# A fitted model's guesses (not first-principles results)

[ML-r²SCAN] HfNi2Pt (space group Cmcm, orthorhombic): bulk modulus = 214 GPa
[ML-r²SCAN] Ni5Ge3Sb2Pt10 (space group R3m, rhombohedral): bulk modulus = 195 GPa
[ML-r2SCAN+U] Sr2NiIrO6 (space group P1): bulk modulus = 139 GPa
[ML-r2SCAN+rVV10] La6GeI3N8 (space group P3m1, trigonal): bulk modulus = 63 GPa
[ML-r²SCAN] SrLaPd4Al4 (space group R3, rhombohedral): bulk modulus = 90 GPa
[ML-r²SCAN] Ag24Co7CO32 (space group R3): bulk modulus = 125 GPa
[ML-r2SCAN+rVV10] NbFeSb (space group F-43m, cubic): bulk modulus = 184 GPa
[ML-r2SCAN+rVV10] ordered Sr0.5Ca0.5GeN2 (space group I-42d, tetragonal): bulk modulus = 127 GPa
[ML-r2SCAN+rVV10] CaCuBC (space group P4/nmm, tetragonal): bulk modulus = 104 GPa
[ML-r²SCAN] Ti3IrPdIn3 (space group P1): bulk modulus = 125 GPa
[ML-r²SCAN] MoTcB4 (space group Pmmn, orthorhombic): bulk modulus = 319 GPa
[ML-r²SCAN] LaSbF6 (space group Pmn21): bulk modulus = 44.8 GPa
[ML-r²SCAN] Co3NiCu6 (space group R3m, rhombohedral): bulk modulus = 182 GPa
[ML-r2SCAN+rVV10] Y3AuO6 (space group R-3, rhombohedral): bulk modulus = 150 GPa
[ML-r²SCAN] Lu2Pd5GaAs2 (space group P21, monoclinic): bulk modulus = 131 GPa
[ML-r²SCAN] SiAg4As2 (space group I-43m, cubic): bulk modulus = 77 GPa
[ML-r2SCAN+rVV10] NaSrCuHgAs2 (space group P3m1, trigonal): bulk modulus = 52 GPa
[ML-r2SCAN+rVV10] Pr3InO6 (space group Cccm, orthorhombic): bulk modulus = 135 GPa
[ML-r²SCAN] Mg3RhGa (space group Cmcm, orthorhombic): bulk modulus = 74 GPa
[ML-r²SCAN] Ag8Ba3Ru4MoO16 (space group C2, monoclinic): bulk modulus = 103 GPa
[ML-r2SCAN+rVV10] AlGePo (space group Pmm2, orthorhombic): bulk modulus = 34.3 GPa
[ML-r²SCAN] Fr7Al14AgIBr49 (space group P21/c): bulk modulus = 8.2 GPa
[ML-r²SCAN] Hf3Nb7Fe6C7 (space group R-3m, rhombohedral): bulk modulus = 204 GPa
[ML-r²SCAN] Nb2VW8 (space group C2/m, monoclinic): bulk modulus = 281 GPa